Machine-learning estimates, not calculations

estimated HSE06 gives a defect pair of substitutional strontium on the aluminum site and substitutional beryllium on the aluminum site (Sr_Al–Be_Al) in wurtzite aluminum nitride (space group P6_3mc, no. 186) a binding energy (positive if they attract) (Be_Al(0) + Sr_Al(+1) → Be_Al–Sr_Al(+1)) of 1.14 eV. ML-predicted HSE06 gives a defect pair of a lithium interstitial and substitutional arsenic on the gallium site (Li_i–As_Ga) in β-gallium oxide (space group C2/m, no. 12) a binding energy (positive if they attract) (As_Ga(0) + Li_i(+1) → As_Ga–Li_i(+1)) of 0.19 eV.